Rough figures, taken from calculations and perturbed at random

| formula | symmetry | system | functional | remark | result |
|---|---|---|---|---|---|
| 4H-SiC | - | P_Si-F_i pair | approximate HSE06 | - | binding energy evaluated at the valence band's top -0.6 eV |
| HfSiO4 | I41/amd | interstitial H next to interstitial H | approximate HSE06 | - | binding energy evaluated at the conduction band's bottom 0.41 eV |
| wurtzite AlN | - | H_i defect immediately neighbouring a vacancy on the Al sublattice | approximate HSE06 | v_Al can rearrange into a lower defect | stabilization energy of the pair in v_Al(-1) + H_i(+1) → v_Al–H_i(0) 3.38 eV |
| ZrO2 | - | diffusing Ga interstitials in the +3 charge state, monoclinic | approximate HSE06 | - | migration enthalpy (within the (1 0 0) plane) 2.26 eV |
| wurtzite GaN | - | Sc-on-Ga substitution and Al substituting for Ga on neighbouring sites | approximate HSE06 | - | binding energy at E_F = the valence band's top 0.15 eV |
| zinc-blende ZnSe | - | Fe(i) in charge state +1, unpaired electrons: 3 | approximate r2SCAN | The search reached its limit of time before it had tried every likely hop, so a lower path is likelier than usual | migration barrier (in all three dimensions) 0.32 eV |
| rhombohedral LaAlO3 | - | N_O-V_La pair | approximate HSE06 | - | pair binding energy at total charge +2 4.04 eV |
| 2H-MoS2 | P63/mmc | complex of a tantalum atom occupying a molybdenum site and a vacant sulfur site | approximate HSE06 | at or just beyond a band edge in HSE06 | 0/-1 level relative to the VBM 0.04 eV |
| monoclinic HfO2 | P21/c | La occupying one Hf site directly beside Sc at a site normally held by Hf | approximate HSE06 | the host may rearrange around La_Hf–Sc_Hf(0) | charge-neutral pair binding energy 1.67 eV |
| diamond cubic Si | Fd-3m | interstitial C atom directly beside one Pt atom in place of a host Si atom | approximate HSE06 | Pt_Si–C_i can rearrange into a lower defect | complex binding energy with E_F at the conduction band's bottom 1.87 eV |
| GeO2 | P42/mnm | Co in interstitial configuration in the +3 charge state, rutile | approximate r2SCAN | At the highest saddle the closed shell isn't the lowest electronic state; If the spin changes on the way, to 4 unpaired electrons, the barrier in r2SCAN in the smaller cell could be as low as 1.75 eV; If the spin changes on the way, to 2 unpaired electrons, the barrier in r2SCAN could be as low as 1.59 eV; If the spin changes on the way, to 2 unpaired electrons, the barrier in HSE06 could be as low as 1.46 eV | energy barrier for diffusion (excluding formation) (along [1 -1 0]) 3.07 eV |
| bulk 2H-WSe2 | - | one Nb atom in place of a host W atom immediately neighbouring P occupying one Se site | approximate HSE06 | - | binding energy (positive if they attract) (Nb_W(-1) + P_Se(0) → Nb_W–P_Se(-1)) -0.11 eV |
| zinc-blende GaAs | - | Si atom occupying a Ga site beside As at a Ga site | approximate HSE06 | - | E_B (neutral) 0.26 eV |
| h-BN | P63/mmc | C atom occupying a N site beside an Al_B substitution | approximate HSE06 | - | association energy for Al_B(0) + C_N(+1) → Al_B–C_N(+1) 0.58 eV |
| SiGe, ordered as zinc blende (the real alloy is random) | - | P occupying one Ge site and the F interstitial on neighbouring sites | approximate HSE06 | F_i(+1) can rearrange into a lower defect; F_i can rearrange into a lower defect | binding energy at E_F = the valence band's top -0.2 eV |
| anatase TiO2 | I41/amd | complex of niobium at a titanium site and an Y_Ti substitution | approximate HSE06 | the host may rearrange around Nb_Ti–Y_Ti(+2); the host may rearrange around Y_Ti(+1) | binding energy of the complex formed via Nb_Ti(+1) + Y_Ti(+1) → Nb_Ti–Y_Ti(+2) 0.01 eV |
| germanium | - | Ga_Ge-F_i complex | approximate HSE06 | - | defect-pair binding energy for Ga_Ge(-1) + F_i(-1) → Ga_Ge–F_i(-2) -0.53 eV |
| HfZrO4 | Pc | W on Hf's site next to a vacancy of Hf, an ordered alloy | approximate HSE06 | W_Hf–v_Hf can rearrange into a lower defect; v_Hf(0) can rearrange into a lower defect; the host may rearrange around v_Hf(0); v_Hf can rearrange into a lower defect; a level of W_Hf–v_Hf may be missing | binding energy of the neutral pair 4.3 eV |
| wurtzite ZnO | - | Ga_Zn-V_O pair | approximate HSE06 | - | +3/+1 level, VBM-referenced 1.42 eV |
| alpha-quartz SiO2 | P3221 | Ge on Si's site next to a vacancy of O | approximate HSE06 | - | transition level above valence band (0/-1) 6.92 eV |
| CdTe | F-43m | zinc migration by the vacancy mechanism, zinc-blende, on Cd's site, paired with a vacancy of Cd, charge -2 | approximate r2SCAN | - | rate-limiting migration barrier (in all three dimensions) 0.83 eV |
| zinc-blende GaP | - | N_P-V_Ga pair | approximate HSE06 | N_P–v_Ga can rearrange into a lower defect | thermodynamic charge transition level (0/-1) from the valence band 0.05 eV |
| bixbyite In2O3 | - | W on In's site next to interstitial O | approximate HSE06 | - | binding energy (positive if they attract) (Fermi level at the host's own trapped hole's level) -0.73 eV |
| Y2O3 | Ia-3 | Ru migration by the interstitial mechanism, bixbyite, charge +1, unpaired electrons: 1 | approximate r2SCAN | If the spin changes on the way, to 3 unpaired electrons, the barrier in r2SCAN could be as low as 2.10 eV; If the spin changes on the way, to 3 unpaired electrons, the barrier in HSE06 could be as low as 2.14 eV | rate-limiting migration barrier (in all three dimensions) 2.24 eV |